| compound | functional | remark | barrier height for holes going from the film to the substrate [eV] |
|---|---|---|---|
| P3121 Te(10-10) on Fm-3m CrN(100) | ML-r²SCAN+rVV10 with HSE06 band edges | - | 0.6 |
| monoclinic NdS2(100) on trigonal ZrSe2(0001) | ML-r²SCAN+rVV10 with HSE06 band edges | 4f levels left out | -0.2 |
| orthorhombic InS(010) on cubic Ge(110) | ML-r²SCAN+rVV10 with HSE06 band edges | - | -1.2 |
| cubic LiBr(100) on monoclinic Te2O5(001) | ML-r²SCAN+rVV10 with HSE06 band edges | - | 1.5 |
| P63/mmc Sc2O2S(0001) on Fm-3m Cs2PbCl6(100) | ML-r²SCAN+rVV10 with HSE06 band edges | - | 1.5 |
| cubic GaP(110) on cubic CdTe(100) | ML-r²SCAN+rVV10 with HSE06 band edges | - | -0.2 |
| Fd-3m Ge(111) on I-42d CuGaS2(110) | ML-r²SCAN+rVV10 with HSE06 band edges | - | 1.1 |
| hexagonal CdSe(10-10) on orthorhombic MoO3(100) | ML-r²SCAN+rVV10 with HSE06 band edges | - | 2.7 |
| R-3m CuRhO2(10-14) on I41/amd LuVO4(100) | ML-r²SCAN+rVV10 with HSE06 band edges | - | 2.2 |
| orthorhombic Bi2TeO5(100) on rhombohedral CaSnF6(01-12) | ML-r²SCAN+rVV10 with HSE06 band edges | - | 4.7 |
| orthorhombic Cu2CdSiS4(010) on trigonal BaMg2As2(0001) | ML-r²SCAN+rVV10 with HSE06 band edges | - | -1.0 |
| Fm-3m Ar(100) on P21/c Ca3MoO6(10-1) | ML-r²SCAN+rVV10 with HSE06 band edges | - | -4.1 |
| orthorhombic GeSe(001) on rhombohedral KDyS2(10-11) | ML-r²SCAN+rVV10 with HSE06 band edges | 4f levels left out | 1.5 |
| SiO2(101) (P41212) on monoclinic ScNbO4(110), lattice match 2 | ML-r²SCAN+rVV10 with HSE06 band edges | - | -0.4 |
| rhombohedral NaTmS2(0001) on tetragonal Ba2ZrS4(001) | ML-r²SCAN+rVV10 with HSE06 band edges | 4f levels left out | 0.2 |
| tetragonal Ba2ZnN2(001) on cubic SiGe(110) | ML-r²SCAN+rVV10 with HSE06 band edges | - | -0.1 |
| tetragonal GeO2(110) on tetragonal Ca4Sb2O(001) | ML-r²SCAN+rVV10 with HSE06 band edges | - | -3.8 |
| P42/mnm MnF2(100) on P63/mmc SrAgP(0001) | ML-r²SCAN+rVV10 with HSE06 band edges | - | -3.6 |
| orthorhombic TaVO5(010) on SiC(110) (F-43m) | ML-r²SCAN+rVV10 with HSE06 band edges | - | -2.1 |
| orthorhombic Si2N2O(110) on rhombohedral Te4O9(0001) | ML-r²SCAN+rVV10 with HSE06 band edges | - | 0.7 |
| tetragonal CdZnTe2(001) [zincblende (100)] on monoclinic SrAl4O7(100) | ML-r²SCAN+rVV10 with HSE06 band edges | - | 2.7 |
| tetragonal MgAs4(100) on orthorhombic ScAlO3(100), lattice match 2 | ML-r²SCAN+rVV10 with HSE06 band edges | - | 3.6 |
| orthorhombic Sc2Se3(001) on orthorhombic LiC(101) | ML-r²SCAN+rVV10 with HSE06 band edges | - | 2.3 |
| triclinic Te3SeO8(001) on tetragonal InGaAs2(100) [zincblende (110)] | ML-r²SCAN+rVV10 with HSE06 band edges | - | -2.4 |